Estimates, from a fitted model

For each compound: ML-estimated fundamental band gap [eV]; ML-estimated formation energy [eV/atom]; ML-estimated bulk modulus B [GPa]; ML-estimated Debye θ [K]; ML-estimated melting temperature [K]
CaNb2N4, 1.5 -1.2 180 577 1987
Ag2 K12 La1 O19 Re3, 2.3 -1.9 41 259 1062
MnPb$_{1.98}$Sn$_{0.02}$C$_{6}$N$_{6}$, 3.5 0.25 25 217 698
Cu5 F1 O9 Sc3, 2.0 -2.2 140 451 1745
Ag1 Mn1 S6, 1.8 -0.30 31 235 776
AgIn$_{0.98}$Fe$_{0.02}$F$_{4}$, 4.3 -2.2 71 255 919
Y3TmSe6, 1.7 -2.1 63 242 1794
Co1 Ga1 S4 Zn2, 2.3 -0.9 73 330 1528